{"formula": "LaGeSe4", "sg": "P21/m", "xc": "ML-r²SCAN", "energy of formation [eV per atom]": -1.07}